Estimated by a model fitted to DFT

With ML-predicted r2SCAN+rVV10, we obtain for I4/mmm OsAl2(001) covered by P2/c ScNbO4(010) a work of separation of 1.79 J/m^2.
With ML-predicted r2SCAN+rVV10, we obtain for P-43m Cu3NbS4(110) covered by Pm-3m TbMg(100) (remark: this method failed a lab check: work of separation) a work of separation of 2.51 J/m^2.
Calculations on I-43d Sc4C3(110) covered by P2/c Lu2WO6(001) with ML-predicted r2SCAN+rVV10 yield a work of separation of 2.68 J/m^2.
With ML-predicted r2SCAN+rVV10, we obtain for P63/mmc Ti3SiC2(0001) on Fm-3m CeO2(111) (remark: this method failed a lab check: work of separation) a work of separation of 3.79 J/m^2.
With ML-predicted r2SCAN+rVV10, we obtain for P63/mmc Ta2GaC(0001) on R-3m Pt2Te3(0001) a work of separation of 2.14 J/m^2.
Calculations on P2_13 PtAl(110) covered by Pm-3m ZrRh3(100) with ML-predicted r2SCAN+rVV10 yield a work of separation of 3.93 J/m^2.
With ML-predicted r2SCAN+rVV10, we obtain for P6/mmm YCo5(11-21) covered by P6_3/mmc ZrNi3(0001) a work of separation of 3.89 J/m^2.
Calculations on Im-3m V(110) on Imma NiFe2O4(100) [spinel (110)] with ML-predicted r2SCAN+rVV10 (remark: this method failed a lab check: work of separation) yield a work of separation of 3.56 J/m^2.